# Machine-learning estimates for known or invented materials (not simulated directly)

| crystal | theory | remark | total dielectric constant (electronic + ionic) |
|---|---|---|---|
| a-Sr–Mg–Al–O (33.7 at.% Sr, 13.9 at.% Mg, 2 at.% Al and 50.5 at.% O) | ML-DFT (r2SCAN) | a learned potential made the glass | 13.0 |
| amorphous La66Ta18Hf16 oxynitride with 50% N | ML-DFT (r2SCAN) | a learned potential made the glass | 26.2 |
| a-Ti–Al–Ge–O (23 at.% Ti, 9.1 at.% Al, 2.8 at.% Ge and 65.2 at.% O) | ML-DFT (r2SCAN) | a learned potential made the glass | 20.5 |
| amorphous Y36Te34Si30 oxide | ML-DFT (r2SCAN) | a learned potential made the glass | 12.9 |
| amorphous Si63Y25Ni12 oxynitride with 40% N | ML-DFT (r2SCAN) | a learned potential made the glass | 10.6 |
| a-Si–Sr–P–O (21.7 at.% Si, 6.6 at.% Sr, 6.2 at.% P and 65.5 at.% O) | ML-DFT (r2SCAN) | a learned potential made the glass | 5.65 |
| amorphous Ag79Al9Ti7Zr5 oxide | ML-DFT (r2SCAN) | a learned potential made the glass | 17.0 |
| amorphous Hf80Co20 oxynitride with 47% N | ML-DFT (r2SCAN) | a learned potential made the glass | 24.0 |
| a-Zr–Al–Ti–O (12 at.% Zr, 11.6 at.% Al, 11.6 at.% Ti and 64.7 at.% O) | ML-DFT (r2SCAN) | a learned potential made the glass | 19.6 |
| a-Hf–Sc–O–N (33 at.% Hf, 4.1 at.% Sc, 44.7 at.% O and 18.3 at.% N) | ML-DFT (r2SCAN) | a learned potential made the glass | 22.8 |
| a-In–Ta–O (32.6 at.% In, 5.3 at.% Ta and 62.1 at.% O) | ML-DFT (r2SCAN) | a learned potential made the glass | 17.7 |
| a-MgAsTe (atomic ratio Mg:As:Te = 38:54:8) | ML-DFT (r2SCAN) | a learned potential made the glass | 14.4 |
| a-Zn–Ti–O (27.7 at.% Zn, 14.9 at.% Ti and 57.4 at.% O) | ML-DFT (r2SCAN) | a learned potential made the glass | 19.1 |
| amorphous Sb61Na22Ga11Si6 oxide | ML-DFT (r2SCAN) | a learned potential made the glass | 11.6 |
| a-Si–P–B–O (15.5 at.% Si, 11.6 at.% P, 5.2 at.% B and 67.7 at.% O) | ML-DFT (r2SCAN) | a learned potential made the glass | 4.19 |
| a-Nb–Al–O (19.1 at.% Nb, 13.3 at.% Al and 67.6 at.% O) | ML-DFT (r2SCAN) | a learned potential made the glass | 15.4 |
| a-Bi–Si–B–O (19.7 at.% Bi, 13.8 at.% Si, 3.7 at.% B and 62.8 at.% O) | ML-DFT (r2SCAN) | a learned potential made the glass | 15.1 |
| amorphous As65Sn35 oxide | ML-DFT (r2SCAN) | a learned potential made the glass | 9.9 |
| a-GeTeSe (atomic ratio Ge:Te:Se = 43:10:47) | ML-DFT (r2SCAN) | a learned potential made the glass | 17.3 |
| amorphous In13Sb15Se72 | ML-DFT (r2SCAN) | a learned potential made the glass | 20.4 |
| a-La–Ti–O (31.7 at.% La, 6.9 at.% Ti and 61.4 at.% O) | ML-DFT (r2SCAN) | a learned potential made the glass | 25.6 |
| amorphous Sb87Nb13 oxynitride with 44% N | ML-DFT (r2SCAN) | a learned potential made the glass | 27.3 |
| amorphous Zr63Pb37 oxide | ML-DFT (r2SCAN) | a learned potential made the glass | 23.2 |
| a-Ta–W–O (19.2 at.% Ta, 8.2 at.% W and 72.6 at.% O) | ML-DFT (r2SCAN) | a learned potential made the glass | 16.7 |
| amorphous Te73Sc27 oxide | ML-DFT (r2SCAN) | a learned potential made the glass | 18.3 |
| a-Ti–Si–Pb–O (17.1 at.% Ti, 11.4 at.% Si, 7.1 at.% Pb and 64.3 at.% O) | ML-DFT (r2SCAN) | a learned potential made the glass | 16.0 |
| a-Al–La–Zr–O (25.3 at.% Al, 12.3 at.% La, 2 at.% Zr and 60.4 at.% O) | ML-DFT (r2SCAN) | a learned potential made the glass | 14.5 |
| a-Ta–Nb–Si–Ga–O–N (15.8 at.% Ta, 7.7 at.% Nb, 6.1 at.% Si, 4 at.% Ga, 45.1 at.% O and 21.2 at.% N) | ML-DFT (r2SCAN) | a learned potential made the glass | 18.5 |
| amorphous Ta39Sb6S55 | ML-DFT (r2SCAN) | a learned potential made the glass | 18.6 |
| a-Zr–Hf–Ta–Al–O (14.9 at.% Zr, 7.6 at.% Hf, 6.3 at.% Ta, 4.3 at.% Al and 67 at.% O) | ML-DFT (r2SCAN) | a learned potential made the glass | 19.8 |
| a-Zn–Sn–Ge–O (28.2 at.% Zn, 8.1 at.% Sn, 6.4 at.% Ge and 57.3 at.% O) | ML-DFT (r2SCAN) | a learned potential made the glass | 12.9 |
| amorphous Sn66Si25Ga9 oxide | ML-DFT (r2SCAN) | a learned potential made the glass | 11.4 |